Estimated by a model fitted to DFT

At the surrogate HSE06 level, the (Br_O + Mn_i) complex in α-Al2O3 shows an E_b (Br_O^+ + Mn_i^4+ -> (Br_O–Mn_i)^5+, energy cost of separating the pair) of -1.25 eV.

According to surrogate HSE06, the (V_Al + K_i) complex in wurtzite AlN (No. 186) has an E_b (V_Al^0 + K_i^+ -> (V_Al–K_i)^+, energy cost of separating the pair) of 1.63 eV.

According to estimated HSE06, the (La_Zr + C_i) complex in monoclinic ZrO2 (No. 14) has an E_b (E_F at midgap, energy cost of separating the pair) of 1.2 eV.

At the ML-HSE06 level, the (Be_Si + C_Si) complex in beta-Si3N4 (No. 176) shows an E_b (Be_Si^- + C_Si^0 -> (Be_Si–C_Si)^-, energy cost of separating the pair) of 0.92 eV.

According to surrogate HSE06, the (Pd_Si + N_i) complex in diamond cubic Si (No. 227) has an E_b (Pd_Si^0 + N_i^0 -> (Pd_Si–N_i)^0, energy cost of separating the pair) of 1.4 eV.

At the estimated HSE06 level, the (Sn_Ga + Y_Ga) complex in β-Ga2O3 (No. 12) shows an E_b (Sn_Ga^+ + Y_Ga^0 -> (Sn_Ga–Y_Ga)^+, energy cost of separating the pair) of -0.03 eV.

According to estimated HSE06, In on Hf's site next to Lu on Hf's site in HfO2 (Pca21) has an E_b (In_Hf^0 + Lu_Hf^0 -> (In_Hf–Lu_Hf)^0, energy cost of separating the pair) of 0.79 eV.

At the ML-HSE06 level, C on La's site next to interstitial Mn in rhombohedral LaAlO3 (R-3c) shows an E_b (neutral defects, energy cost of separating the pair) of 3.67 eV.

At the surrogate HSE06 level, Ga on Ge's site next to Hf on Ge's site in rutile GeO2 (P42/mnm) shows an E_b (Ga_Ge^- + Hf_Ge^0 -> (Ga_Ge–Hf_Ge)^-, energy cost of separating the pair) of 0.04 eV.

According to ML-predicted HSE06, the (Fe_In + Sn_In) complex in InGaZnO4 (No. 10) (ordered mixed crystal) has an E_b (Fe_In^- + Sn_In^+ -> (Fe_In–Sn_In)^0, energy cost of separating the pair) of 0.35 eV.

At the ML-predicted HSE06 level, a vacancy of O next to interstitial Ni in cubic Y2O3 (Ia-3) shows an E_b (V_O^2+ + Ni_i^+ -> (V_O–Ni_i)^3+, energy cost of separating the pair) of -0.33 eV.

According to ML-estimated HSE06, the (Al_Zn + Hf_Zn) complex in zinc-blende ZnS (No. 216) has an E_b (Al_Zn^+ + Hf_Zn^0 -> (Al_Zn–Hf_Zn)^+, energy cost of separating the pair) of 0.17 eV.

At the ML-HSE06 level, the (Hf_Ga + Sc_Ga) complex in hexagonal GaN shows an E_b (Hf_Ga^+ + Sc_Ga^0 -> (Hf_Ga–Sc_Ga)^+, energy cost of separating the pair) of 0.1 eV.

At the surrogate HSE06 level, the (Ga_Si + P_O) complex in low quartz (SiO2) shows an E_b (Ga_Si^0 + P_O^2+ -> (Ga_Si–P_O)^2+, energy cost of separating the pair) of 4.63 eV.

At the ML-predicted HSE06 level, the (Fe_Hf + H_i) complex in HfZrO4 (No. 7) (ordered mixed crystal) shows an E_b (E_F at the CBM, energy cost of separating the pair) of -0.03 eV.

According to ML-HSE06, the (V_C + Na_i) complex in cubic diamond (C) has an E_b (V_C^2- + Na_i^+ -> (V_C–Na_i)^-, energy cost of separating the pair) of 6.62 eV.